Machine-learning estimates, not calculations

crystal, space group, system, theory, remark, result
monoclinic HfO2, P21/c, Ba on Hf's site next to interstitial Mn, surrogate hybrid DFT (HSE06), -, "binding energy Eb for n-type limit, EF = Ec (energy released on pairing) -0.11 eV"
diamond-cubic Si, -, "titanium hopping between interstitial positions, charge state -1", ML-DFT (r2SCAN), -, migration barrier 1.79 eV
bixbyite In2O3, "Ia-3, no. 206", Y_In–K_In center, ML-predicted hybrid DFT (HSE06), shallow levels aren't counted, charge-state transition level (+1/0) referenced to the VBM 0.42 eV
wurtzite OZn, -, Cu_i–Ag_Zn center, estimated hybrid DFT (HSE06), shallow levels aren't counted, charge-state transition level (+2/+1) referenced to the VBM 0.24 eV